Estimates from a network trained on simulations for possibly hypothetical materials (not first-principles results)

[ML-r2SCAN+rVV10 with HSE06 band edges] AgAlS2(101)/BeSe(110) heterojunction: band offset VBM(AgAlS2) − VBM(BeSe) = -0.22 eV
[ML-r²SCAN] N5ScTi5 [Cm]: modulus of elasticity in shear = 160 GPa
[ML-r2SCAN+U] Cu4LaO12TaTi2 [P-1]: bulk elastic modulus = 190 GPa
[ML-r2SCAN+rVV10 with HSE06 band edges] Ca2PI(10-14)/YF3(010) heterojunction, coincidence cell 2: band offset VBM(Ca2PI) − VBM(YF3) = 6.30 eV
[ML-r2SCAN with HSE06 band edges] Ag2Al2S3Te [C2], missing S atom (VS), in the growth that favours it most (remark: further charges may be stable): defect formation energy at mid-gap = 1.65 eV
[ML-r²SCAN] a-Si0.87Al0.13O0.968N0.645 (remark: a learned potential made the glass): estimated band gap including tail states = 3.73 eV
[ML-r²SCAN] Mg3Ni10Sc30Ti2 [Immm]: estimated band gap Eg = 0.00 eV
[ML-r²SCAN] a-Si0.59Al0.41O1.032N0.508 (remark: a learned potential made the glass): estimated band gap including tail states = 3.60 eV
[ML-r²SCAN] Bi3Ga2NiY2 [P3m1]: intraband plasma frequency = 3.11 eV
[ML-r²SCAN] amorphous SiO2–HfO2 dielectric stack incorporating a layer of V–Zr–O with cation fractions of 75% V and 25% Zr (remark: a learned potential made the glass; this method failed a lab check; the HfO2 is largely crystalline): threshold voltage shift = -0.192 V
[ML-r²SCAN] AuCu9Sr2(11-20) [P-6m2]: γ_surf = 1.15 J/m2
[ML-r2SCAN with HSE06 band edges] Nb3Pb/3C-SiC(110) contact (remark: this method failed a lab check): n-type SBH = 0.40 eV
[ML-r²SCAN] La5Ni6 [Cmmm]: estimated band gap Eg = 0.00 eV
[ML-r²SCAN] Zr2TaIn [P4/mmm], (110) surface: γ_surf = 1.74 J/m2
[ML-r2SCAN+rVV10] Ga2InN3 [Cm]: isotopically pure average lattice thermal conductivity at room temperature (r2SCAN, BTE) = 77 W m-1 K-1
[ML-r²SCAN] C11H15LaO10(-2 1 2) [P-1], from the bulk band edges: ionization potential = 6.37 eV
[ML-HSE06] Cs4F10Sr3(1 1 1) [Cmce], from the bulk band edges: ionization potential = 7.58 eV
[ML-r²SCAN] amorphous 55SiO2-24GeO2-21CaO (mol%) (remark: a learned potential made the glass): static relative permittivity εr = 6.40
[ML-r²SCAN] amorphous Ge19Ti81 alloy (remark: a learned potential made the glass): static relative permittivity εr = 17.7
[ML-r²SCAN] La2MoO6 [P-3]: electronic dielectric constant = 4.95
[ML-r²SCAN] Mg2Ta2Y3 [Cmmm]: E_f = 0.05 eV atom⁻¹
[ML-r2SCAN+rVV10] Al5Ge2As2P3 [Pnma], (101) surface: ionization potential = 5.02 eV
[ML-r2SCAN+rVV10] Ga2BC2H [Cmc21], (310) surface: ionization potential = 5.10 eV
[ML-r2SCAN+rVV10] CaCl5S3Sb3(1 0 -2) [Pm]: γ_surf = 0.24 J/m2
[ML-r²SCAN] YSi4O12 [Pbcn], (101) surface: ionization potential = 7.16 eV
[ML-r²SCAN] Al5MgNi [P4/mmm]: bulk elastic modulus = 90 GPa
[ML-r²SCAN] CaNiBN [P4/nmm]: ρ(300 K) = 27.3 micro-ohm cm
[ML-HSE06] Br6Tl2Zr [P42/mnm]: estimated band gap Eg = 3.34 eV
[ML-RPBE] Ba2Pd3 [Cmce], (010) surface: E_ads(H) from RPBE = -0.34 eV
[ML-r2SCAN+rVV10 with HSE06 band edges] Ag(110) deposited on Ba2MgWO6(110), coincidence cell 3 (remark: this method failed a lab check): n-type SBH = 0.69 eV
[ML-HSE06] Au2Cl7LaRb2 [R3m], interstitial La (La_i) (remark: further charges may be stable): (+/0) defect level above the top of the valence band = 2.66 eV
[ML-HSE06 with spin–orbit coupling] Ge0.75Si0.25/GaAs interface, pseudomorphic on GaAs(001) (remark: this method failed a lab check): band offset VBM(Si0.25Ge0.75) − VBM(GaAs) = 0.38 eV